Rough figures, taken from calculations and perturbed at random

- silicon, As_Si substitution paired with substitutional platinum on the silicon sublattice: approximate HSE06 transition level for 0/-1 relative to the VBM 0.62 eV
- α-Al2O3, interstitial Ru atom in charge state +2: approximate r2SCAN (remark: At the highest saddle the closed shell isn't the lowest electronic state) energy barrier for diffusion (excluding formation) (along [0 0 1]) 4.94 eV
- rutile GeO2, interstitial H beside Sb replacing a Ge atom: approximate HSE06 binding energy (positive if they attract) (Sb_Ge(+1) + H_i(+1) → Sb_Ge–H_i(+2)) -0.9 eV
- monoclinic HfO2 (P21/c), Sr_Hf-Ta_Hf complex: approximate HSE06 (remark: the host may rearrange around Sr_Hf–Ta_Hf(+2); the host may rearrange around Sr_Hf(+2)) binding energy (positive if they attract) (Fermi level at the host's own trapped hole's level) -0.99 eV
- ZrSiO4 (I41/amd), Li migration by the interstitial mechanism, zircon-type, charge +1: approximate HSE06 migration barrier (along [0 0 1]) 0.18 eV
- InGaZnO4 (P2/m), Mg_Zn substitutional defect and the O vacancy side by side, an ordered alloy: approximate HSE06 +2/0 charge-state transition energy above the VBM 2.76 eV
- β-Si3N4, P at a site normally held by Si adjacent to C occupying one Si site: approximate HSE06 equilibrium binding energy at mid-gap 0.35 eV
- 4H-SiC (P63mc), S on C's site next to vanadium (V, which isn't a vacancy) on Si's site: approximate HSE E_bind ((S_C–vanadium_Si)^{+3} formed from S_C^{+2} + vanadium_Si^{+1}, positive if bound) 0.19 eV
- In2O3 (Ia-3), He migration by the interstitial mechanism, bixbyite, charge 0: approximate r2SCAN migration barrier (in all three dimensions) 1.02 eV
- C (Fd-3m), nearest-neighbour configuration of the S-on-C substitution and S occupying one C site: approximate HSE06 energy gain upon S_C(0) + S_C(0) → S_C–S_C(0) 1.72 eV
- Ta, substitutional Ge on the Ta sublattice diffusing with a Ta vacancy, bcc: approximate r2SCAN long-range migration barrier (in all three dimensions) 0.44 eV
- zinc-blende CdTe, Cl on Te's site next to Cl on Te's site: approximate HSE06 (remark: the host may rearrange around Cl_Te–Cl_Te(0)) pair binding energy at total charge 0 0.7 eV
- Hf0.5Zr0.5O2 in hafnia's polar orthorhombic form, with Hf and Zr in alternate (001) planes, La substituting for Hf in the first coordination shell of Ta occupying one Hf site: approximate HSE06 (remark: some electrons of La_Hf–Ta_Hf(-3) may be the host's own) thermodynamic charge transition level (-2/-3) from the valence band 5.32 eV
- ZnTe (F-43m), Cu hopping via vacancies, zinc-blende, on Zn's site, paired with a vacancy of Zn, charge -3: approximate HSE06 (remark: The guest and the vacancy have formal charges of one sign, so they may repel, and be kept together only by the definition) activation energy for migration (in all three dimensions) 1.47 eV
- α-quartz SiO2 (P3221), substitutional Ga on the Si sublattice next to Zr on the Si site: approximate HSE06 neutral-state association energy 0.12 eV
- wurtzite GaN (P63mc), complex of substitutional iron on the gallium sublattice and the nitrogen vacancy: approximate HSE06 thermodynamic +2/+1 level above the valence band 1.05 eV
- cubic Y2O3 (Ia-3), complex of Ca replacing an Y atom and a vacant O site: approximate HSE06 binding energy of the pair in charge state +1 0.65 eV
- monoclinic ZrO2, Ga_Zr-Y_Zr complex: approximate HSE06 binding energy of the complex formed via Ga_Zr(-1) + Y_Zr(-1) → Ga_Zr–Y_Zr(-2) 0.1 eV
- wurtzite AlN, Hf on the Al sublattice and Si on the Al sublattice side by side: approximate HSE06 binding energy (attraction positive) for Hf_Al(+1) + Si_Al(+1) → Hf_Al–Si_Al(+2) -0.66 eV
- SiGe, ordered as zinc blende (the real alloy is random), nearest-neighbor pair of a H_i interstitial and substitutional C on the Si sublattice: approximate HSE06 (remark: C_Si–H_i(+1) can rearrange into a lower defect; C_Si–H_i can rearrange into a lower defect; C_Si(0) can rearrange into a lower defect) binding energy of the pair in charge state +1 0.87 eV
- rhombohedral LaAlO3 (R-3c), H_i-H_i complex: approximate HSE06 binding energy with the Fermi level at mid-gap 0.09 eV
- zinc-blende BN, carbon atom occupying a boron site next to a boron vacancy: approximate HSE06 (remark: v_B(-3) may not be converged) binding energy (positive if they attract) (C_B(+1) + v_B(-3) → C_B–v_B(-2)) 1.68 eV
- wurtzite BeO, missing O atom: approximate HSE06 transition level for 0/-2 relative to the VBM 8.43 eV